Neural-network predictions for real and hypothetical materials:

When non-crystalline strontium aluminum silicon oxide (Sr0.44Al0.39Si0.17O1.365) is calculated with ML-DFT (r2SCAN) (remark: a learned potential made the glass), the ΔE_f is -3.19 eV per atom.
When non-crystalline silicon aluminum yttrium oxide (Si0.57Al0.28Y0.15O1.785) is calculated with ML-DFT (r2SCAN) (remark: a learned potential made the glass), the ΔE_f is -3.10 eV per atom.
We ran ML-DFT (r2SCAN) on amorphous Ti66S34 oxynitride with 25% N (remark: a learned potential made the glass) and found that its ΔE_f is -2.10 eV per atom.
When amorphous Si47Al38La15 oxide is calculated with ML-DFT (r2SCAN) (remark: a learned potential made the glass), the ΔE_f is -3.12 eV per atom.
We ran ML-r2SCAN+D3 on non-crystalline Ge-Te-S-As (33 at.% Te, 22 at.% S and 7 at.% As, balance Ge) (remark: a learned potential made the glass) and found that its ΔE_f is -0.04 eV per atom.
We ran ML-r2SCAN+D3 on non-crystalline S-Te-Si-Ge-Sb (21 at.% Te, 12 at.% Si, 11 at.% Ge and 9 at.% Sb, balance S) (remark: a learned potential made the glass) and found that its ΔE_f is -0.31 eV per atom.
We ran ML-r2SCAN+D3 on amorphous S12Ga4Se84 (remark: a learned potential made the glass) and found that its ΔE_f is 0.03 eV per atom.
We ran ML-DFT (r2SCAN) on amorphous As95Y5 oxynitride with 14% N (remark: a learned potential made the glass) and found that its ΔE_f is -1.68 eV per atom.